Approximate values: calculated results with some random noise added.

Property: complex binding energy for neutral pair from neutral constituents (positive = bound); system: a F–N defect pair (F(i)–N(Si)) in diamond cubic Si; approximate HSE06 value: 2.24 eV.
For a system consisting of Ni3Si on ZnO(000-1) (remark: this method failed its lab check), the approximate r²SCAN with HSE06 band edges p-SBH is about 3.07 eV.
The entry for a vacancy–S defect pair (Vac(Si)–S(O)) in alpha-quartz SiO2 (P3221) (remark: S_O–v_Si(-4) may not be converged) records the approximate HSE06 metastable charge-state transition level (−3/−4) under the CBM as 1.15 eV.
Method: approximate r²SCAN+rVV10 with HSE06 band edges; property: valence band lineup (InSb measured from SrZrO3); structure: cubic indium antimonide (110) on orthorhombic strontium zirconate (001); value: about 3.23 eV.
Evaluating the substitutional impurity energy on the gallium site in the second atomic plane of In0.25Ga0.75N, referenced to the principal interface site for scandium substituted for gallium or indium at the interface between In0.25Ga0.75N and the GaN(0001) substrate (sheet concentration of 2.85×10¹⁴ atoms/cm²) (remark: a nearly equal site gives another shift) with approximate r2SCAN gives 0.07 eV.
In this work, the Em (3D) for interstitial Sb diffusion in tetragonal SrTiO3 (I4/mcm, tetragonal, q=+5) at the approximate HSE06 level is 3.59 eV.
Applied to the cobalt monosilicide/gallium phosphide (110) interface (remark: this method failed a lab check: a barrier's change between two contacts on one III–V crystal; this method failed a lab check: a barrier's change between two nitrides or other such compounds on Si or Ge), approximate r²SCAN with HSE06 band edges gives the n-SBH as about 1.43 eV.
For the highest TS energy among impurity hops of diffusion of the B(In)-Vac(In) complex in cubic InP (F-43m, zinc-blende, q=-3), approximate r2SCAN yields 2.63 eV.
This section concerns GeH on PbI2, whose conduction band lineup (GeH measured from PbI2) in approximate r²SCAN+rVV10 with HSE06 band edges is about 0.66 eV.
Note on a F–Al defect pair (F(O)–Al(Si)) in zircon-type HfSiO4: complex binding energy for neutral pair from neutral constituents (positive = bound) with approximate HSE06 is about 5.69 eV.
Approximate r2SCAN predicts the upper bound to the energy barrier for migration in three dimensions for interstitial Fe diffusion in tetragonal SnO2 (P42/mnm, rutile, q=+3, unpaired electrons: 5) to be about 1.9 eV.
If you need the charge-state transition level (−2/−3) referenced to the VBM for a W vacancy defect (Vac(W)) in 2H-WS2 (remark: v_W(-3) may not be converged), approximate r2SCAN gives 1.55 eV.
Checked the approximate r2SCAN upper bound to the energy barrier for migration in three dimensions for diffusion of the Sc(Al)-Vac(Al) complex in hexagonal AlN (P63mc, wurtzite, q=-3) and got about 3.19 eV.
Checked the approximate HSE06 energy change on moving the impurity from the interior of InP to the interior of In0.5Ga0.5As for Se in place of As or P at the interface of In0.5Ga0.5As on InP(001) (1.43×10¹⁴ per cm²) and got about -0.08 eV.
Approximate HSE06 puts the Em (3D) for interstitial W diffusion in cubic ordered Si0.5Ge0.5 (F-43m, ordered zinc-blende, q=0) (remark: At the highest saddle the closed shell isn't the lowest electronic state; If the spin changes on the way, to 2 unpaired electrons, the barrier in r2SCAN could be as low as 2.16 eV; If the spin changes on the way, to 2 unpaired electrons, the barrier in HSE06 could be as low as 2.18 eV; If the spin changes on the way, to 4 unpaired electrons, the barrier in r2SCAN in the smaller cell could be as low as 2.20 eV) at 2.4 eV.
